melt-quenched amorphous germanium tin gallium zirconium oxide (Ge0.35Sn0.26Ga0.25Zr0.14O1.875) was studied in ML-r2SCAN with HSE06's shift (remark: a learned potential made the glass; this method failed a lab check), where its predicted Tauc gap equals 3.57 eV.
Within ML-r2SCAN+rVV10, an AlPO4(0001) [P3_121]/RbSmTe2(0001) [R-3m] junction (remark: this method failed a lab check) is found to have a work of separation of 0.87 J/m².
Within ML-r2SCAN meta-GGA, NbBe on a-Al2O3 (remark: a learned potential made the glass; this method failed a lab check) is found to have an effective work function of 3.86 eV.
Within ML-r2SCAN+rVV10, Nb11P4S24 (C2/m) is found to have an energy of formation of -1.06 eV/atom.
melt-quenched amorphous Ge-S-Sb (22 at.% S and 14 at.% Sb, balance Ge) was studied in an ML model of a learned potential, where its density equals 4.60 g/cm³.
Within ML-r2SCAN+rVV10, TiC(110) covered by Ce(001) (remark: this method failed a lab check) is found to have a work of separation of 4.21 J/m².
intermetallic Pu9Ni10Sn5 (P-3) was studied in ML-r2SCAN meta-GGA (remark: without LO-TO splitting), where its top optical phonon equals 205 cm-1.
Within ML-G0W0 with spin-orbit coupling, thulium chromium gallium sulfide (Tm2Cr3GaS9) (I4_1/amd) (remark: 4f levels left out) is found to have a predicted band gap of 1.89 eV.